Calculated results with some random noise added

{"compound": "polar orthorhombic HfO2", "system": "substitutional Sr on the Hf sublattice paired with Ti replacing a Hf atom", "method": "approximate HSE06", "remark": "the host may rearrange around Sr_Hf–Ti_Hf(+1); the host may rearrange around Sr_Hf–Ti_Hf(0)", "E(+1/0) − E_VBM [eV]": 0.52}
{"compound": "α-Al2O3", "system": "nearest-neighbour pair of Zr occupying one Al site and the Hf_Al substitutional defect", "method": "approximate HSE06", "remark": "some electrons of Hf_Al–Zr_Al(-3) may be the host's own", "E(-2/-3) − E_VBM [eV]": 8.21}
{"compound": "wurtzite GaN", "system": "B_Ga-Mg_Ga pair", "method": "approximate HSE06", "0/-1 charge-state transition energy above the VBM [eV]": 0.6}